Surrogate-model predictions

{"formula": "P63mc Ru7B3(0001) on Imm2 Cu2GeTe3(101)", "xc": "surrogate r²SCAN+rVV10", "separation work [J/m2]": 3.08}